These calculated values have been blurred a little, so none is exact

alpha-aluminum oxide, C(Al)-Cl(O) by approximate HSE06 (remark: C_Al–Cl_O(-4) can rearrange into a lower defect; C_Al–Cl_O(-4) has rearranged away from the named sites; C_Al–Cl_O(-4) may not be converged; C_Al–Cl_O can rearrange into a lower defect; the host may rearrange around C_Al(-3); the host may rearrange around Cl_O(-1)) → E_bind for C(Al)³⁻ + Cl(O)⁻ → (C(Al)–Cl(O))⁴⁻ (positive means attraction) 5.63 eV
wurtzite gallium nitride, Sn(Ga)-H(i) by approximate HSE06 → (2+/0) CTL below the CBM 1.14 eV
cubic yttria, Si(Y)-O(i) by approximate HSE06 (remark: the host may rearrange around Si_Y–O_i(+3)) → (3+/+) CTL above the VBM 0.96 eV
copper(I) oxide (space group Pn-3m, #224), Cl(O)-Na(Cu) by approximate HSE06 → E_bind for EF = Ev + Eg/2 (positive means attraction) 0.48 eV
bixbyite In2O3 (space group Ia-3), Hf on In's site next to a vacancy of In by approximate HSE06 (remark: Hf_In–v_In(+2) can rearrange into a lower defect; the host may rearrange around Hf_In–v_In(+2); the host may rearrange around v_In(+1)) → E_bind for Hf(In)⁺ + V(In)⁺ → (Hf(In)–V(In))²⁺ (positive means attraction) 0.55 eV
zinc-blende boron nitride (space group F-43m, #216), interstitial Li (Li(i)) diffusion, q = +1 by approximate r²SCAN → 3D migration barrier 2.23 eV
zinc-blende GaP (space group F-43m), vacancy of Ga next to a vacancy of P by approximate HSE06 (remark: v_Ga can rearrange into a lower defect; v_P can rearrange into a lower defect) → E_bind for V(Ga)⁰ + V(P)⁺ → (V(Ga)–V(P))⁺ (positive means attraction) 2.14 eV
monoclinic HfO2 (space group P21/c), Mg on Hf's site next to Ta on Hf's site by approximate HSE06 → E_bind for Mg(Hf)²⁻ + Ta(Hf)⁺ → (Mg(Hf)–Ta(Hf))⁻ (positive means attraction) 1.02 eV
SiC (space group F-43m), Sb migration by the vacancy mechanism, 3C, on Si's site, paired with a vacancy of Si, charge 0, unpaired electrons: 1 by approximate HSE06 → 3D migration barrier 4.91 eV
rock-salt titanium carbide (space group Fm-3m, #225), vacancy-assisted diffusion of substitutional Ge on Ti sites by approximate r²SCAN (remark: The search reached its limit of time before it had tried every likely hop, so a lower path is likelier than usual; The C atoms round a vacancy of Ti can bond to each other in many ways, of which a search meets only some) → 3D migration barrier 3.75 eV
rutile tin dioxide (space group P42/mnm, #136), interstitial Na (Na(i)) diffusion, q = +1 by approximate r²SCAN → Em along [0 0 1] 0.24 eV
tetragonal STO, Fe(Ti)-V(O) by approximate HSE06 (remark: sensitive to the host's soft mode; the perfect host can distort, which the reference lacks) → E_bind for Fe(Ti)⁺ + V(O)²⁺ + h⁺ → (Fe(Ti)–V(O))⁴⁺ (positive means attraction) 0.46 eV
cubic Sc2O3 (space group Ia-3), Al on Sc's site next to Zr on Sc's site by approximate HSE06 → E_bind for EF = Ev + Eg/2 (positive means attraction) -0.39 eV
2H-tungsten diselenide, N(Se)-V(W) by approximate HSE06 → (2-/3-) CTL above the VBM 0.67 eV
diamond cubic silicon, Pt(Si)-Li(i) by approximate HSE06 (remark: at or just beyond a band edge in HSE06) → (2+/+) CTL above the VBM 0.07 eV
hexagonal lanthana (space group P-3m1, #164), Ge(La)-V(La) by approximate HSE06 (remark: some electrons of Ge_La–v_La(-6) may be the host's own; Ge_La–v_La(-6) may not be converged; Ge_La–v_La can rearrange into a lower defect; the host may rearrange around Ge_La–v_La(-6)) → E_bind for Ge(La)³⁻ + V(La)³⁻ → (Ge(La)–V(La))⁶⁻ (positive means attraction) -1.16 eV